Approximate values from a learned model for materials that may not exist.

ML-r²SCAN+rVV10 run on monoclinic BrClINbO (space group C2, No. 5) finished: predicted band gap Eg = 1.49 eV
ML-r2SCAN meta-GGA run on VTi5 (space group P6/mmm) finished: predicted band gap Eg = 0.00 eV
ML-r²SCAN+rVV10 run on orthorhombic Ce2SSe2 (space group Fddd, No. 70) finished: predicted band gap Eg = 0.36 eV
ML-r²SCAN+rVV10 run on triclinic CaO11Te2W2 (space group P-1, No. 2) finished: predicted band gap Eg = 3.18 eV
ML-r2SCAN meta-GGA run on orthorhombic AgHfNaS3 (space group Cmcm, No. 63) finished: predicted band gap Eg = 1.38 eV
ML-r²SCAN+U run on monoclinic Al16Ni7O32Zn (space group C2, No. 5) finished: predicted band gap Eg = 3.72 eV
ML-r²SCAN+rVV10 run on orthorhombic BeCaSe6Sr2Zn2 (space group Pbam, No. 55) finished: predicted band gap Eg = 2.29 eV
ML-r2SCAN meta-GGA run on tetragonal Cu2ErGe2 (space group I4/mmm, No. 139) (remark: 4f levels left out) finished: predicted band gap Eg = 0.00 eV